Machine-learning estimates, not calculations

estimated DFT-r2SCAN gives S_i diffusion in LiTaO3 (space group R3c) (rhombohedral, q = -2) a migration barrier of 1.21 eV. ML-predicted DFT-HSE06 predicts that a P_Cu-Sc_Cu pair in Cu2O (space group Pn-3m) has a complex binding energy (neutral defects, > 0 is attractive) of -0.87 eV. ML-estimated DFT-HSE06 predicts that F in an interstitial position neighboring vanadium in an interstitial position in theta-Al2O3 (space group C2/m) has a complex binding energy (F_i^{0} + vanadium_i^{2+} ⇌ (F_i–vanadium_i)^{2+}, > 0 is attractive) of 0.49 eV. ML-predicted DFT-HSE06 predicts that a Cl_O-Ge_In pair in bixbyite In2O3 has a complex binding energy (Fermi level at the host's own trapped hole's level, > 0 is attractive) of -0.34 eV. ML-DFT-HSE06 predicts that Sn on C's site next to interstitial Cl in C (space group Fd-3m) has a complex binding energy (Sn_C^{0} + Cl_i^{-} ⇌ (Sn_C–Cl_i)^{-}, > 0 is attractive) of 0.91 eV. surrogate DFT-r2SCAN predicts that Ru_i diffusion in InGaAs2 (space group P-4m2) (ordered zinc-blende, q = +1) has a migration barrier of 0.51 eV. ML-DFT-HSE06 gives C on Si's site next to Se on N's site in beta-Si3N4 (space group P63/m) a complex binding energy (C_Si^{2-} + Se_N^{+} ⇌ (C_Si–Se_N)^{-}, > 0 is attractive) of 3.53 eV. ML-predicted DFT-HSE06 gives Lu on Zn's site next to Ta on Zn's site in zinc-blende ZnSe (space group F-43m) (remark: shallow levels aren't counted) a (+/0) charge transition level above the VBM of 1.99 eV. ML-DFT-HSE06 gives Ca on Ti's site next to Zr on Ti's site in anatase TiO2 (space group I41/amd) a complex binding energy (neutral defects, > 0 is attractive) of 0 eV. ML-estimated DFT-HSE06 gives a Be_Sc-Zr_Sc pair in C-type Sc2O3 a complex binding energy (neutral defects, > 0 is attractive) of 4.63 eV. surrogate DFT-HSE06 predicts that a C_O-Sb_Ge pair in rutile GeO2 has a complex binding energy (C_O^{4+} + Sb_Ge^{+} ⇌ (C_O–Sb_Ge)^{5+}, > 0 is attractive) of -0.86 eV. ML-predicted DFT-HSE06 predicts that a Ca_Ga-Y_Ga pair in monoclinic Ga2O3 (remark: shallow levels aren't counted) has a (0/-) charge transition level above the VBM of 0.85 eV. estimated DFT-HSE06 predicts that a Be_i-N_i pair in 4H-SiC (remark: shallow levels aren't counted) has a (+/-) charge transition level above the VBM of 2.89 eV. ML-DFT-HSE06 gives a Hf_Y-Ta_Y pair in cubic Y2O3 (space group Ia-3) a complex binding energy (Hf_Y^{0} + Ta_Y^{0} ⇌ (Hf_Y–Ta_Y)^{0}, > 0 is attractive) of 0.35 eV. ML-DFT-HSE06 gives a Pd_Si-Co_i pair in diamond cubic Si (space group Fd-3m) a complex binding energy (Pd_Si^{-} + Co_i^{0} ⇌ (Pd_Si–Co_i)^{-}, > 0 is attractive) of 1.17 eV. surrogate DFT-HSE06 gives O on P's site next to interstitial Mn in zinc-blende InP (space group F-43m) a complex binding energy (Fermi energy at mid-gap, > 0 is attractive) of 0.2 eV. estimated DFT-HSE06 predicts that a Hf_Si-Zn_Si pair in quartz (SiO2) (space group P3_221) (remark: shallow levels aren't counted) has a (0/-) charge transition level above the VBM of 2.35 eV. estimated DFT-HSE06 predicts that Nb_i diffusion in La2O3 (space group P-3m1) (hexagonal, q = +1) has a migration barrier of 1.6 eV. estimated DFT-HSE06 predicts that a Ge_Zr-Si_Zr pair in monoclinic ZrO2 has a complex binding energy (Fermi level at the host's own trapped hole's level, > 0 is attractive) of 0.43 eV. ML-predicted DFT-HSE06 gives a Fe_Zn-N_S pair in sphalerite (ZnS) a complex binding energy (Fe_Zn^{+} + N_S^{0} ⇌ (Fe_Zn–N_S)^{+}, > 0 is attractive) of 0.89 eV. surrogate DFT-HSE06 predicts that a Be_Hf-Y_Hf pair in polar orthorhombic HfO2 (space group Pca2_1) (remark: shallow levels aren't counted) has a (0/-) charge transition level above the VBM of 1.05 eV. ML-estimated DFT-HSE06 predicts that C on Te's site next to P on Te's site in ZnTe (space group F-43m) (remark: shallow levels aren't counted) has a (-/3-) charge transition level above the VBM of 0.68 eV. estimated DFT-HSE06 predicts that a Ca_Ga-V_O pair in InGaZnO4 (space group P2/m) (long-range-ordered alloy) has a complex binding energy (Ca_Ga^{-} + V_O^{2+} ⇌ (Ca_Ga–V_O)^{+}, > 0 is attractive) of 1.01 eV. surrogate DFT-r2SCAN gives the Be–vacancy pair moving on the Au sublattice in Au (space group Fm-3m) (fcc) a migration barrier of 0.37 eV.